Task: estimate the ML-r2SCAN result for largely disordered Ag3In in contact with a-ZrO2, with 7 interfacial O atoms per nm² (remark: a learned potential made the glass).
Answer: work of adhesion Wad for rigid separation 3.50 J m⁻²